According to ML-r2SCAN+rVV10, Ag₇Ge (#225) has an estimated E_gap of 0.00 eV.

At the ML-r2SCAN+rVV10 level, Gd₃InSb (#194) shows an estimated E_gap of 0.00 eV.

According to ML-r2SCAN meta-GGA, HgZnO2 (P-1) has an estimated E_gap of 1.36 eV.

According to ML-r2SCAN meta-GGA, Eu₂IrH₄ (#139) has an estimated E_gap of 0.00 eV.